ML-r2SCAN with HSE06's shift predicts that amorphous Ge₄₇Se₂₃S₃₀ (remark: a learned potential made the glass; this method failed a lab check) has an estimated Eg (Tauc) of 1.05 eV.
an ML model of a learned potential gives amorphous Ge₃₉S₉As₈Se₄₄ a ρ_mass of 4.32 g cm⁻³.
ML-DFT-r2SCAN gives As2 Ca1 Sn1 (I4̄2d) an elastic shear modulus of 8.5 GPa.
ML-RPBE gives Pt2 Si2 Zn1(103) (I4/mmm) a RPBE adsorption energy of N of 0.05 eV.
ML-r2SCAN+rVV10 predicts that amorphous 33.3Y₂O₃–40SiO₂–26.7HfO₂ (mol%) (remark: a learned potential made the glass) has a mass density ρm of 5.33 g cm⁻³.
ML-r2SCAN with hybrid band edges predicts that amorphous Hf0.9La0.1O2 on InAs (remark: a learned potential made the glass; this method failed a lab check) has a CBO (Hf₀.₉La₀.₁O₂ relative to InAs) of 3.42 eV.
ML-r2SCAN+rVV10 predicts that amorphous Hf₀.₆₅La₀.₂₄Al₀.₁₁O₁.₄₉₁N₀.₂₂₃ (remark: a learned potential made the glass) has a Young's modulus (Y) of 126 GPa.
ML-r2SCAN+rVV10 gives wolframite-structured MgWO₄(1̄11) covered by W(110) (remark: this method failed a lab check) a work of separation W_sep of 1.69 J/m².
ML-r2SCAN+U+rVV10 predicts that Hg2 Mn1 (P3̄m1) has an estimated energy gap of 0.00 eV.
ML-DFT-r2SCAN predicts that Mo5 Rh5 Ru2 Sc8 (P4mm) has a B0 of 158 GPa.
ML-DFT-r2SCAN gives Ge1 Mg1 Ni1 (Pnma) a Drude plasma energy ħΩ_p of 4.67 eV.
ML-r2SCAN+rVV10 gives the ZnSc₂S₄ bilayer (space group No. 160) (remark: this method failed a lab check) an ideal work of separation of 0.353 J/m².
ML-r2SCAN+U gives As2 Ca1 O7 V1 (P2₁/c) (at 300 K) a lattice contribution to thermal conductivity in the isotopically pure limit of 2.40 W/m-K.
ML-r2SCAN+rVV10 gives Hf₃Te₂ (2L) (remark: this method failed a lab check) an ideal work of separation of 0.459 J/m².
ML-DFT-HSE06 predicts that Au3 Cu12 Pd1 Sc4 Zr2 (P4/mmm) has an estimated energy gap of 0.00 eV.
ML-r2SCAN with HSE06 band edges gives CoSn₂ on Si(111), with Sn segregated at the interface (remark: this method failed a lab check) a barrier height ΦBn of 0.56 eV.
ML-DFT-r2SCAN predicts that a neutral vacancy on the oxygen sublattice in Ni4 O9 Sb2 (P3̄c1) (O-rich) has a formation energy E_f of 3.58 eV.
ML-r2SCAN+rVV10 with HSE06 band edges gives orthorhombic V₂MoO₈(010) deposited on cubic NaBr(100) a hole barrier from V₂MoO₈ into NaBr of -0.92 eV.
ML-r2SCAN+U gives Co1 O6 Rh1 Te1 (P3̄1c) a Drude plasma energy ħΩ_p of 1.23 eV.
ML-r2SCAN+rVV10 predicts that amorphous Al₀.₈₉Si₀.₁₁O₁.₁₁₂N₀.₂₉₆ (remark: a learned potential made the glass) has a mass density ρm of 3.09 g cm⁻³.
ML-DFT-HSE06 gives F7 Fe2 Na2 (Imma) an estimated energy gap of 1.24 eV.
ML-r2SCAN+rVV10 predicts that the (010) surface of YOs2SiC (Cmcm) has a surface energy σ of 2.48 J/m².
ML-DFT-HSE06 gives Li on Zn's site in Cd2ZnTe3 (Cc) (remark: further charges may be stable) a transition level ε(-/0) measured from the VBM of 0.03 eV.
ML-DFT-r2SCAN gives zinc antimony nitride (Cmc2₁) a κL (avg., isotopically pure, 300 K, r2SCAN-BTE) of 39 W/m-K.
ML-DFT-r2SCAN predicts that La6SnIrRh2 (Cc) has an estimated energy gap of 0.00 eV.
ML-DFT-HSE06 predicts that the (100) surface of Ca4GeS5 (I4) (from the bulk band edges) has an E_vac − E_VBM of 5.06 eV.
ML-r2SCAN+U gives GaCdO6 (R-3) an elastic shear modulus of 35.2 GPa.
ML-DFT-HSE06 gives Ge1 K2 S4 Zn1 (I4̄) an estimated energy gap of 3.73 eV.
ML-r2SCAN+rVV10 with HSE06 band edges gives Cr(110) on Ca-ended CaSnO3(010) (orthorhombic perovskite structure) a barrier height ΦBn of 0.13 eV.
ML-DFT-r2SCAN gives Cu1 Mn3 Pt8 Rh1 Zr3 (Cm) an estimated energy gap of 0.00 eV.
ML-r2SCAN with HSE06 band edges predicts that a calcium-on-cadmium antisite in Ca3 Cd1 O4 (P4̄3m) (in the growth that favours it most) (remark: further charges may be stable) has an E_form (EF at midgap) of 0.14 eV.
ML-DFT-r2SCAN gives Be in Mo at 600 K an intergranular segregation free energy of -1.36 eV.